Neural-network predictions for real and hypothetical materials

According to ML-r2SCAN+U, trigonal K3HgNi2F9 (P-3m1) has a mh of 3.4 m0. At the ML-r2SCAN+rVV10 with HSE06 band edges level, P-3m1 Sb2Te(0001) on P4/mmm TlAlF4(001) (remark: this method failed a lab check) shows a Schottky barrier height for electrons of 2.55 eV. According to ML-r2SCAN+rVV10 with HSE06 band edges, P63mc CdBr2(0001) [4H polytype] on Immm CsS(101), fit 2 has a VBM of the film relative to the substrate of -3.47 eV. According to ML-DFT-r2SCAN, monoclinic Sr2ZnSi3N6 (P21/m) has an orientation-averaged linear expansion coefficient α(300 K) of 6.5 ×10⁻⁶ K⁻¹. At the ML-r2SCAN+rVV10 level, Ni(001) on MoC(10−10) (tungsten carbide structure) (remark: this method failed a lab check) shows a work of separation W_sep of 5.16 J m-2. At the ML-r2SCAN with HSE06 band edges level, V_As in orthorhombic Ba4CaMgAs4 (Pmm2) (in the growth environment that most promotes this defect) (remark: further charges may be stable) shows a formation energy with the Fermi level at midgap of 0.36 eV. At the ML-DFT-r2SCAN level, glassy Si61C23H16 (2.535 g/cc) (remark: a learned potential made the glass) shows a zero-frequency dielectric constant of 15.1. According to ML-DFT-r2SCAN, the orthorhombic Mn2Au(210) surface (Pnma) has a WF of 4.37 eV. At the ML-r2SCAN+rVV10 level, monoclinic Pb2CdO2Cl2 (C2/m) (remark: without LO-TO splitting) shows an ω_max(Γ) of 496 cm⁻¹. According to ML-r2SCAN, quasi-harmonic to first order, triclinic Co2Zr2O7 (P-1) has a mean linear thermal expansion coefficient at 300 K from r2SCAN of 6.5 ×10⁻⁶ K⁻¹. At the ML-r2SCAN+rVV10 with HSE06 band edges level, the Mg(10-10)/GaS monolayer junction (remark: this method failed a lab check) shows a Schottky barrier height for electrons of 0.35 eV. According to ML-r2SCAN with HSE06 band edges, Pt2Si on AlN(10-10) (remark: this method failed a lab check) has a Schottky barrier height for electrons of 2.56 eV. According to ML-r2SCAN+rVV10, rhombohedral Sr2NiP (R3m) has a modulus of elasticity in shear of 13.4 GPa. At the ML-DFT-r2SCAN level, HfTiRhIr (P3) shows a room-temperature resistivity of 68 uOhm cm. According to ML-DFT-HSE06, tetragonal Ba2HfSe3Te (P-4n2) has a clamped-ion dielectric permittivity ε(∞) of 6.30. At the ML-r2SCAN+rVV10 level, glassy 81.7ZnO-18.3Al2O3 (mol%) (remark: a learned potential made the glass) shows an elastic modulus of 99 GPa.